{"formula": "monoclinic Al2GaAs3", "sg": "Cc, No. 9", "case": "chromium at the aluminum position (CrAl)", "xc": "ML-DFT-HSE06", "remark": "further charges may be stable", "transition level ε(0/−1) measured from the VBM [eV]": 0.95}
{"formula": "triclinic Bi2Ca2O5", "sg": "P-1, No. 2", "case": "tin at the bismuth position (SnBi)", "xc": "ML-r²SCAN with HSE06 band edges", "remark": "further charges may be stable", "transition level ε(0/−1) measured from the VBM [eV]": 1.96}
{"formula": "DyY3O6", "sg": "C2, #5", "case": "cobalt substitutional on dysprosium", "xc": "ML-r²SCAN with HSE06 band edges", "remark": "further charges may be stable; 4f levels left out", "transition level ε(0/−1) measured from the VBM [eV]": 2.38}
{"formula": "tetragonal WSc2O6", "sg": "P42/mnm, No. 136", "case": "hafnium at the scandium position (HfSc)", "xc": "ML-r²SCAN with HSE06 band edges", "remark": "further charges may be stable", "transition level ε(0/−1) measured from the VBM [eV]": 3.69}
{"formula": "NaCuSnS3", "sg": "P21/m", "case": "S vacancy", "xc": "ML-DFT-HSE06", "remark": "further charges may be stable", "transition level ε(0/−1) measured from the VBM [eV]": 0.84}
{"formula": "cubic Al8N7P", "sg": "F-43m, No. 216", "case": "silicon at the nitrogen position (SiN)", "xc": "ML-r²SCAN with HSE06 band edges", "remark": "further charges may be stable", "transition level ε(0/−1) measured from the VBM [eV]": 2.61}
{"formula": "trigonal Pd3Rb4K4Se11", "sg": "P31m, No. 157", "case": "arsenic at the selenium position (AsSe)", "xc": "ML-r²SCAN with HSE06 band edges", "remark": "further charges may be stable", "transition level ε(0/−1) measured from the VBM [eV]": 1.21}
{"formula": "HgSe", "sg": "P3221", "case": "Sc on Hg's site", "xc": "ML-r²SCAN+rVV10 with HSE06 band edges", "remark": "further charges may be stable", "transition level ε(0/−1) measured from the VBM [eV]": 1.51}